yttrium telluride (Y2Te3) [R3m] | ML-r²SCAN+rVV10 | bulk modulus K: 25.5 GPa
junction between AlSb0.5625As0.4375 and AlAs, (001) orientation, at the in-plane lattice constant of In0.4375Al0.5625P | ML-HSE06 + SOC (remark: this method failed a lab check) | conduction-band offset (AlAs minus AlAs0.4375Sb0.5625): 0.07 eV